# Estimates from a network trained on simulations for known or invented materials

[ML-HSE06 hybrid DFT] Na2 O5 Sr4 (space group P-3m1, no. 164): estimated band gap = 4.61 eV
[ML-r2SCAN meta-GGA] Ga1 Os2 Si1 Ta4 (space group P-6m2, no. 187): unscreened plasma frequency = 3.50 eV
[ML-r2SCAN meta-GGA] pseudo-hollandite TlCr5Se8: hole effective mass = 1.16 m_e
[ML-r2SCAN+rVV10] Lu1 Tl1 (space group Cmcm, no. 63), (010) slab: work function Φ = 3.78 eV
[ML-r2SCAN on a learned potential's paths] Ca1 Ge2 O6 Sr1 (space group Pmn2_1, no. 31), migration of the Ge vacancy, ion charge: 2, path: the easiest: E_mig = 2.30 eV
[ML-r2SCAN with HSE06 band edges] Au2Ga/silicon (111) (remark: this method failed a lab check): Schottky barrier to the conduction band = 0.77 eV
[ML-r2SCAN with hybrid band edges] Al0.9Pr0.1O1.5/4H-SiC gate stack (remark: a learned potential made the glass; this method failed a lab check; 4f levels left out): conduction-band edge of Al0.9Pr0.1O1.5 above that of 4H-SiC = 1.02 eV
[ML-r2SCAN meta-GGA] In1 Nb5 Si5 V2 (space group I-4, no. 82): bulk elastic modulus = 181 GPa
[ML-r2SCAN meta-GGA] Au1 Mn4 Pd15 (space group P4/mmm, no. 123): electron-phonon resistivity at 300 K = 13.4 μΩ·cm
[ML-r2SCAN meta-GGA] RuZn3/InGaP2 (001): interface energy per unit area = 0.72 J m-2
[ML-r2SCAN+rVV10] As2 Hf2 S1 Te1 (space group Imm2, no. 44): shear modulus = 72 GPa
[ML-r2SCAN+rVV10 with HSE06 band edges] P4/mmm MnPd(001) on Fm-3m NaBr(100) (remark: this method failed a lab check): Schottky barrier to the conduction band = 1.76 eV